* lead hafnate/silver antimonate heterojunction, pseudomorphic on SrTiO3(001): an ML model of a dielectric-dependent hybrid with spin–orbit coupling (remark: this method failed a lab check) electron barrier from the first layer into the second layer -2.40 eV
* β-AlxIn1−xGaO3 (x = 0.75)/β-Al0.25In0.5Ga1.25O3 heterojunction, pseudomorphic on β-Al0.25Ga1.75O3(001): an ML model of a dielectric-dependent hybrid with spin–orbit coupling (remark: this method failed a lab check) electron barrier from the first layer into the second layer -0.65 eV
* β-(AlxGa1−x)2O3 (x = 0.75)/β-(AlxIn1−x)2O3 (x = 0.75) heterojunction, pseudomorphic on β-Co2O3(−201): an ML model of a dielectric-dependent hybrid with spin–orbit coupling (remark: this method failed a lab check) electron barrier from the first layer into the second layer -0.34 eV
* SrSnxTi1−xO3 (x = 0.5)/KTaxSb1−xO3 (x = 0.5) heterojunction, pseudomorphic on BaSnO3(001): an ML model of a dielectric-dependent hybrid with spin–orbit coupling (remark: this method failed a lab check) electron barrier from the first layer into the second layer -0.49 eV
* sodium niobate/SrHfxTi1−xO3 (x = 0.5) heterojunction, pseudomorphic on NaNbO3(001): an ML model of a dielectric-dependent hybrid with spin–orbit coupling (remark: this method failed a lab check) electron barrier from the first layer into the second layer 1.24 eV
* PbZrxSn1−xO3 (x = 0.75)/PbTixGe1−xO3 (x = 0.25) heterojunction, pseudomorphic on Ba0.5Pb0.5TiO3(001): an ML model of a dielectric-dependent hybrid with spin–orbit coupling (remark: this method failed a lab check) electron barrier from the first layer into the second layer -0.48 eV
* β-(AlxGa1−x)2O3 (x = 0.125)/β-Ga2O3 heterojunction, pseudomorphic on β-Al1.5In0.25Ga0.25O3(010): an ML model of a dielectric-dependent hybrid with spin–orbit coupling (remark: this method failed a lab check) electron barrier from the first layer into the second layer -0.26 eV
* CaxPb1−xHfO3 (x = 0.5)/SrZrxHf1−xO3 (x = 0.75) heterojunction, pseudomorphic on Y0.5Bi0.5Sc0.75Lu0.25O3(001): an ML model of a dielectric-dependent hybrid with spin–orbit coupling (remark: this method failed a lab check) electron barrier from the first layer into the second layer 0.11 eV